Magnesium incorporated on the copper sublattice (Mg_Cu) in orthorhombic CuBSe2 (space group Pna2_1, no. 33) (at the defect's most favorable μ limit) was studied in ML-r2SCAN with HSE06 band edges (remark: further charges may be stable), where its formation energy ΔE_f with the Fermi level at the center of the bandgap equals 1.96 eV.

tetragonal RhAlSrAs2 (space group I-4m2, no. 119) was studied in ML-r²SCAN, where its ω_p equals 3.38 eV.

the trigonal Mo2TiSe2S4 (0001) surface (space group P3m1, no. 156) was studied in ML-r²SCAN, where its WF equals 5.71 eV.

hexagonal Al2WBa3N6 (space group P6_3cm, no. 185) was studied in ML-r²SCAN, where its incompressibility equals 99 GPa.

Mg0.56Si0.44O1.44 glass was studied in ML-r2SCAN+rVV10 (remark: a learned potential made the glass), where its ρ equals 2.81 g/cm^3.

Within ML-r²SCAN, orthorhombic AgLaSi (space group Immm, no. 71) is found to have a predicted band gap of 0.00 eV.

Within ML-r2SCAN+rVV10, R-3m Bi4Se3(0001) on P63/mmc MoSe2(0001) (remark: this method failed a lab check) is found to have a W_sep of 0.30 J/m².

the orthorhombic Au6Pd5V (010) surface (space group Cmmm, no. 65) was studied in ML-r²SCAN, where its WF equals 5.03 eV.

Within ML-r2SCAN+rVV10, HfCoTe2 in bilayer form (remark: this method failed a lab check) is found to have a work of separation W_sep of 0.357 J/m².

Within ML-r2SCAN+rVV10 with HSE06 band edges, α-In2Se3 monolayer (tetrahedral In down) in contact with Y (10-10) (remark: this method failed a lab check) is found to have an n-type Schottky barrier of 0.38 eV.

monoclinic Tl3GeCl5 (space group C2/m, no. 12) was studied in ML-G0W0 with spin-orbit coupling, where its predicted band gap equals 3.62 eV.

The neutral platinum vacancy (V_Pt) in orthorhombic CuPt2Fe2 (space group Imm2, no. 44) (Pt-rich) was studied in ML-r²SCAN, where its formation energy equals 1.89 eV.

Sb50Se38Sn12 glass was studied in an ML model of a learned potential, where its ρ equals 5.69 g/cm^3.

Within ML-r2SCAN on a learned potential's paths, V_O migration in tetragonal GeZr3O8 (space group I-42m, no. 121) (ion charge: -2, path: the easiest) is found to have a migration barrier of 0.63 eV.

the monoclinic In4MgP5 (010) surface (space group P2_1/c, no. 14) was studied in ML-r2SCAN+rVV10, where its E_surf equals 0.74 J/m².

HfSiLuOxNy glass (Hf:Si:Lu = 79:16:5, O:N = 71:29) was studied in ML-r2SCAN+rVV10 (remark: a learned potential made the glass), where its formation energy per atom (E_form) equals -2.99 eV per atom.

SiTaOxNy glass (Si:Ta = 79:21, O:N = 64:36) was studied in ML-r²SCAN (remark: a learned potential made the glass), where its predicted band gap including tail states equals 2.36 eV.

the Au3Cu–AlSb (110) interface was studied in ML-r2SCAN with HSE06 band edges (remark: this method failed a lab check), where its n-type Schottky barrier equals 1.04 eV.

Within ML-r²SCAN, orthorhombic PdMg4Ca (space group Pmma, no. 51) is found to have a predicted band gap of 0.00 eV.

Nb3Ga on ZnS(110) was studied in ML-r2SCAN with HSE06 band edges (remark: this method failed a lab check), where its n-type Schottky barrier equals 1.30 eV.

Within ML-DD-RSH-CAM, P on B's site in Al5B5P6N4 (space group P21) (remark: further charges may be stable) is found to have a (+1/0) charge transition level above the VBM of 1.55 eV.

cubic C (111)/CaO (100) was studied in ML-r2SCAN+rVV10 (remark: this method failed a lab check), where its W_sep equals 1.34 J/m².

the triclinic ZnLi4TeS2 (01-1) surface (space group P-1, no. 2) was studied in ML-r²SCAN, where its E_surf equals 0.32 J/m².

Within ML-r2SCAN+U, monoclinic VTcAc2O6 (space group P2_1/c, no. 14) is found to have a formation energy of -3.02 eV per atom.

Within ML-r²SCAN, the (221) surface of Ta3Pd (space group Pm-3n) is found to have an E_surf of 2.72 J/m².

Li2CoN (space group Immm) was studied in ML-r²SCAN, where its incompressibility equals 68 GPa.

orthorhombic In5Mn2Hf4 (space group Fdd2, no. 43) was studied in ML-r²SCAN, where its incompressibility equals 91 GPa.

Pd3PtAs8 (space group P21) was studied in ML-r2SCAN+rVV10, from the Fermi surface, where its direction-averaged plasma frequency equals 2.01 eV.

NaCl (100) contacted by ErSb (100) was studied in ML-r2SCAN+rVV10 with HSE06 band edges (remark: this method failed a lab check; 4f levels left out), where its n-type Schottky barrier equals 1.99 eV.

tetragonal RuRh2ZnO6 (space group P4_2/m, no. 84) was studied in ML-r²SCAN, where its modulus of elasticity in shear equals 59 GPa.

Within ML-r2SCAN+rVV10 with HSE06 band edges, BaS3 (001) contacted by Nb2Se3 (10-1) (remark: this method failed a lab check) is found to have an n-type Schottky barrier of 0.83 eV.

a-Al₃₃Sr₈.₈O₅₈.₂ was studied in ML-r²SCAN (remark: a learned potential made the glass), where its predicted band gap including tail states equals 3.99 eV.